Surrogate-model predictions for known or invented materials

When Ba2Zn3Se5 (space group I-4m2) (at 300 K) is calculated with ML-r2SCAN+rVV10, the isotopically pure lattice thermal conductivity is 1.27 W/(m K).